formula; method; valence band discontinuity ΔEv (positive if higher in Bi₂Te₃) [eV]
Bi₂Te₃(0001)/rhombohedral BaTiO₃(112̄0) heterojunction; ML-r2SCAN+rVV10 with HSE06 band edges; 1.68